Machine-learning estimates (not first-principles results)

ML-DFT (r2SCAN) run on RuAl5Pt2 (I4/mmm) finished: shear sound velocity = 2.98 km/s
ML-DFT (r2SCAN) run on intermetallic VNb4In (C2/m, monoclinic) finished: ε2 at 633 nm = 27.0
ML-DFT (r2SCAN) run on AuOsLiK6O6 (P-1, triclinic) finished: energy offset ΔE to the next same-spin valence band = 0.054 eV
ML-r2SCAN+rVV10 run on Cd3In2Sn3O12 (P2) finished: E-modulus = 169 GPa
ML-DFT (r2SCAN) run on intermetallic BaIn3Ag3Sn (P4/mmm, tetragonal) finished: elastic anisotropy (universal index) = 0.53
ML-r2SCAN+rVV10 run on Cl2O5 (P21/c) finished: highest zone-centre LO frequency = 1254 cm⁻¹
ML-r2SCAN+U shifted to the HSE06 gap run on CaYSn2O6 (calcium yttrium tin oxide) (Pmn2_1, orthorhombic) finished: Δn (long-wavelength limit) = 0.067
ML-r2SCAN+SOC run on dashkovaite (C2H6MgO6) finished: valence-band linear Rashba/Dresselhaus spin-splitting coefficient = 0.0000 eV Å